Values estimated by a neural network (not simulated directly).

[ML-r2SCAN] Mn5Si3-type Y5Si3: mean linear thermal expansion at 300 K = 9.6 ppm/K
[ML-r2SCAN, quasi-harmonic to first order] LiGa6Si [Cmce]: mean linear thermal expansion at 300 K by r2SCAN = 15.9 10⁻⁶/K